Estimates, from a fitted model

For each compound: ML-estimated thermal conductivity [W/(m K)]; ML-estimated Debye temperature [K]; ML-estimated atomic volume Ω [Å³]
Bi2Cd2Ho | 7.3, 156, 28.9
HgAsSe3 | 0.67, 155, 25.9
Sb3Ru | 4.7, 269, 23.6
Zn3Sn2S7 (P42/mnm) | 2.2, 273, 21.7
Al5Bi3O12 | 5.4, 465, 12.01
Sc0.25Yb1.75Pt2O7 | 5.1, 367, 11.65
SrSn0.91Al0.09O3 | 3.7, 510, 12.92
CsAg2Br3 | 0.17, 103, 32.8